# Neural-network predictions for materials that may not exist (not simulated directly)

Al2Ir2O7 in Fd-3m
functional: ML-r²SCAN
C12: 169 GPa

Sc4TiSnB8 in P21/c
functional: ML-r²SCAN
C12: 64 GPa

Ti4Sb in Imma
functional: ML-r²SCAN
C12: 85 GPa

YRh4Mg3 in R-3m
functional: ML-r²SCAN
C12: 89 GPa

NiCu2Ga3 in Cmcm
functional: ML-r²SCAN
C12: 97 GPa

Mn3FeNi2Ge3 in P-62m
functional: ML-r²SCAN
C12: 99 GPa

Pd4Ni3 in P-1
functional: ML-r²SCAN
C12: 145 GPa

Po2As3Ir3Se4S3 in P21/m
functional: ML-r²SCAN
C12: 43 GPa

Cs3ReO2(SeN)4 in P-1
functional: ML-r²SCAN
C12: 10 GPa

CsCrUO6 in P21/c
functional: ML-r2SCAN+U
C12: 26 GPa

Ca9Nb2Ir4O27 in P21
functional: ML-r²SCAN
C12: 76 GPa

SrAl3 in R-3m
functional: ML-r²SCAN
C12: 30 GPa